SbSiO3 in P-31m / ML-DFT-r2SCAN / electron Frohlich coupling 1.64
ZrCd10Te2Se10 in P2 / ML-r2SCAN+rVV10 and r2SCAN / electron Frohlich coupling 0.48
RbLiSi2O5 in P21 / ML-DFT-r2SCAN / electron Frohlich coupling 3.47
LiPaF6 in R-3 / ML-DFT-r2SCAN / electron Frohlich coupling 21.0
ZnCoPO5 in P6_3/mmc / ML-DFT-r2SCAN / electron Frohlich coupling 4.5
NaSmP2O6 in C222_1 / ML-DFT-r2SCAN / electron Frohlich coupling 3.68
MgZnGe2As4 in I-4 / ML-DFT-r2SCAN / electron Frohlich coupling 0.066
NaTbSe2 in R-3m / ML-r2SCAN+rVV10 and r2SCAN / electron Frohlich coupling 1.73
LaAsTe in Pnma / ML-DFT-r2SCAN / electron Frohlich coupling 0.330
K3SiF7 in P4/mbm / ML-DFT-r2SCAN / electron Frohlich coupling 5.4
Sr5Sc2In6O17 in R-3m / ML-DFT-r2SCAN / electron Frohlich coupling 1.72
Ca7Mg9Sc2Si7O33 in Imma / ML-DFT-r2SCAN / electron Frohlich coupling 2.94